Estimates, from a fitted model

Table. ML-estimated hardness [GPa].
CdLu: 1.17
Ni3HoDyGd: 2.65
RhNiCoCu: 1.89
VYBa2O6: 7.0
NiPIr: 5.1
Ti0.93V0.07C (space group Fm-3m): 31.6
V0.1Pt0.9: 1.87
SnCr4Ge4: 4.51
WMoVCuTa: 7.1
La0.2Ho2.8NbO7: 8.8
BaSmAgSe3: 1.80
HgKPO4: 2.40
CeGeB: 8.0
K6Te3Pb3O13: 2.21
Ta1.28Fe0.72Si (space group Pnma): 15.7
Ti2MgSm2SiO10: 9.1